Estimated by a model fitted to DFT

P6/mmm YGa2(0001) on Cmcm CaSO4(001) by ML-r2SCAN+rVV10 (remark: this method failed a lab check: work of separation) → work of separation 0.72 J/m²
BeS(110) (F-43m) on an AlSb(110) (F-43m) substrate by ML-r2SCAN+rVV10 → work of separation 0.24 J/m²
ZnGeO3(0001) (R-3) on a Ge2As2Te5(0001) (P-3m1) substrate by ML-r2SCAN+rVV10 → work of separation 0.57 J/m²
CoSi2(111) (Fm-3m) on an Os(0001) (P6_3/mmc) substrate by ML-r2SCAN+rVV10 → work of separation 4.35 J/m²
MgAu(100) (Pm-3m) on a LiPd(10-10) (P-6m2) substrate by ML-r2SCAN+rVV10 → work of separation 2.76 J/m²
InSb(110) (F-43m) on a NaScO2(10-14) (R-3m) substrate by ML-r2SCAN+rVV10 → work of separation 0.4 J/m²
I-42d AgInSe2(103) on Fm-3m GeTe(110) by ML-r2SCAN+rVV10 → work of separation 0.43 J/m²
Pt2Ge(10-10) (P-62m) on a TiO2(100) (P4_2/mnm) substrate by ML-r2SCAN+rVV10 (remark: this method failed a lab check: work of separation) → work of separation 0.62 J/m²
Be(0001) on Ga2O3(0001) (corundum structure) by ML-r2SCAN+rVV10 (remark: this method failed a lab check: a work of adhesion's change between two substrates) → work of separation 1.61 J/m²
Nb3B4(001) (Immm) on a Ca2Si(100) (Pnma) substrate by ML-r2SCAN+rVV10 (remark: this method failed a lab check: work of separation) → work of separation 2.23 J/m²
Al-terminated Ta2AlC(0001) (211 MAX structure)–Ni(001) interface by ML-r2SCAN+rVV10 (remark: this method has passed no lab check, and failed one on pairs that react) → work of separation 4.63 J/m²
YSi2(101) (I4_1/amd) on a CuAl(10-1) (C2/m) substrate by ML-r2SCAN+rVV10 → work of separation 2.01 J/m²
Cu(110) (Fm-3m) on an YH2(111) (Fm-3m) substrate by ML-r2SCAN+rVV10 → work of separation 1.92 J/m²
GeS(100) (Pnma) on an InAs(111)A (F-43m) substrate by ML-r2SCAN+rVV10 → work of separation 0.42 J/m²
Sr3SnO(100) (Pm-3m) on a TiAl(001) (P4/mmm) substrate by ML-r2SCAN+rVV10 → work of separation 2.05 J/m²
NiSi(011) (Pnma) on an Ag(111) (Fm-3m) substrate by ML-r2SCAN+rVV10 → work of separation 2.19 J/m²